hexagonal La7HfPbO19 (10-12) in P6_3/mmc, from the bulk band edges / ML-DFT-HSE06 / ionisation energy 6.1 eV
orthorhombic Fr2BeH4 (1 0 0) in Pnma, from the bulk band edges / ML-DFT-HSE06 / ionisation energy 5.1 eV